According to ML-r2SCAN+rVV10, amorphous Hf78Ge12Ga10 oxide (remark: a learned potential made the glass) has a density of 8.5 g/cm^3.

At the ML-r2SCAN+rVV10 level, amorphous GeO$_{2}$-SiO$_{2}$ (molar ratio 57:43) (remark: a learned potential made the glass) shows a density of 3.0 g/cm^3.

At the ML-r2SCAN+rVV10 level, amorphous Ta$_{2}$O$_{5}$-SiO$_{2}$ (molar ratio 55:45) (remark: a learned potential made the glass) shows a density of 6.0 g/cm^3.

At the ML-r2SCAN+rVV10 level, amorphous In oxynitride with 45% N (remark: a learned potential made the glass) shows a density of 6.8 g/cm^3.

According to ML-r2SCAN+rVV10, amorphous Ni$_{38}$Ge$_{26}$As$_{22}$Se$_{14}$ (remark: a learned potential made the glass) has a density of 6.1 g/cm^3.

At the ML-r2SCAN+rVV10 level, amorphous Nb$_{2}$O$_{5}$-Al$_{2}$O$_{3}$-HfO$_{2}$ (molar ratio 53.6:25:21.4) (remark: a learned potential made the glass) shows a density of 4.7 g/cm^3.

At the ML-r2SCAN+rVV10 level, amorphous SnO$_{2}$-doped GeO$_{2}$ (10 mol% SnO$_{2}$) (remark: a learned potential made the glass) shows a density of 3.9 g/cm^3.

At the ML-r2SCAN+rVV10 level, amorphous In56Ge31Zr13 oxide (remark: a learned potential made the glass) shows a density of 5.9 g/cm^3.

At the ML-r2SCAN+rVV10 level, amorphous HfO$_{2}$-GeO$_{2}$-SiO$_{2}$ (molar ratio 55:38:7) (remark: a learned potential made the glass) shows a density of 6.8 g/cm^3.

According to ML-r2SCAN+rVV10, amorphous Si60B21Al10Li9 oxide (remark: a learned potential made the glass) has a density of 2.2 g/cm^3.

According to ML-DFT-r2SCAN, amorphous Fe$_{81}$Hf$_{13}$Zr$_{6}$ (remark: a learned potential made the glass) has a density of 8.9 g/cm^3.

According to ML-r2SCAN+rVV10, amorphous HfO$_{2}$-SiO$_{2}$-In$_{2}$O$_{3}$ (molar ratio 49.2:39.1:11.7) (remark: a learned potential made the glass) has a density of 6.3 g/cm^3.

At the ML-DFT-r2SCAN level, amorphous Co63B33Ta4 (remark: a learned potential made the glass) shows a density of 8.7 g/cm^3.

According to ML-DFT-r2SCAN, amorphous Fe$_{79}$B$_{12}$Zr$_{9}$ (remark: a learned potential made the glass) has a density of 7.4 g/cm^3.

According to ML-r2SCAN+rVV10, amorphous Zr$_{0.56}$La$_{0.44}$O$_{0.53}$N$_{0.83}$ (remark: a learned potential made the glass) has a density of 5.8 g/cm^3.

According to ML-r2SCAN+rVV10, amorphous ZrO$_{2}$-Nb$_{2}$O$_{5}$-GeO$_{2}$ (molar ratio 78:13:9) (remark: a learned potential made the glass) has a density of 5.2 g/cm^3.

At the ML-r2SCAN+rVV10 level, amorphous Hf$_{0.88}$Mg$_{0.12}$O$_{1.12}$N$_{0.5}$ (remark: a learned potential made the glass) shows a density of 9.4 g/cm^3.

At the ML-r2SCAN+rVV10 level, amorphous SiO$_{2}$-ZnO-B$_{2}$O$_{3}$ (molar ratio 68.8:23.7:7.5) (remark: a learned potential made the glass) shows a density of 2.6 g/cm^3.

According to ML-r2SCAN+rVV10, amorphous Hf$_{0.62}$Al$_{0.31}$Mg$_{0.07}$O$_{0.73}$N$_{0.7}$ (remark: a learned potential made the glass) has a density of 7.9 g/cm^3.

At the ML-r2SCAN+rVV10 level, amorphous La79Mg21 oxide (remark: a learned potential made the glass) shows a density of 5.8 g/cm^3.

According to ML-r2SCAN+rVV10, amorphous Hf$_{0.76}$Al$_{0.24}$O$_{1.54}$N$_{0.23}$ (remark: a learned potential made the glass) has a density of 8.5 g/cm^3.

At the ML-r2SCAN+rVV10 level, amorphous Na$_{2}$O-Ga$_{2}$O$_{3}$ (molar ratio 69:31) (remark: a learned potential made the glass) shows a density of 3.6 g/cm^3.

According to ML-r2SCAN+rVV10, amorphous Si73B17Zr10 oxynitride with 12% N (remark: a learned potential made the glass) has a density of 2.5 g/cm^3.

According to ML-r2SCAN+rVV10, amorphous HfO$_{2}$-Ta$_{2}$O$_{5}$-SrO (molar ratio 56.8:18.3:24.9) (remark: a learned potential made the glass) has a density of 7.9 g/cm^3.

At the ML-r2SCAN+rVV10 level, amorphous Sc$_{2}$O$_{3}$-La$_{2}$O$_{3}$-TiO$_{2}$ (molar ratio 34.1:28.5:37.4) (remark: a learned potential made the glass) shows a density of 4.9 g/cm^3.

At the ML-r2SCAN+rVV10 level, amorphous La$_{2}$O$_{3}$-HfO$_{2}$-SrO (molar ratio 29.9:58.4:11.7) (remark: a learned potential made the glass) shows a density of 7.4 g/cm^3.

At the ML-DFT-r2SCAN level, amorphous W$_{66}$Ba$_{28}$Mo$_{6}$ (remark: a learned potential made the glass) shows a density of 10.3 g/cm^3.

At the ML-DFT-r2SCAN level, amorphous Fe$_{57}$Nb$_{25}$B$_{18}$ (remark: a learned potential made the glass) shows a density of 7.7 g/cm^3.

According to ML-r2SCAN+rVV10, amorphous Ta$_{2}$O$_{5}$-TeO$_{2}$ (molar ratio 51.5:48.5) (remark: a learned potential made the glass) has a density of 6.8 g/cm^3.

According to ML-r2SCAN+rVV10, amorphous Ga$_{2}$O$_{3}$-In$_{2}$O$_{3}$-La$_{2}$O$_{3}$-Al$_{2}$O$_{3}$ (molar ratio 52:37:6:5) (remark: a learned potential made the glass) has a density of 5.9 g/cm^3.

According to ML-r2SCAN+rVV10, amorphous HfO$_{2}$-Y$_{2}$O$_{3}$-ZrO$_{2}$-TeO$_{2}$ (molar ratio 58.9:11.1:18.9:11.1) (remark: a learned potential made the glass) has a density of 7.5 g/cm^3.

At the ML-r2SCAN+rVV10 level, amorphous La$_{2}$O$_{3}$-HfO$_{2}$-SiO$_{2}$ (molar ratio 31.6:61.8:6.6) (remark: a learned potential made the glass) shows a density of 7.5 g/cm^3.